trigonal C3 N2 Nb3 Sr3 (P-3m1) was studied in ML-r2SCAN, where its room-temperature resistivity equals 65 μΩ cm.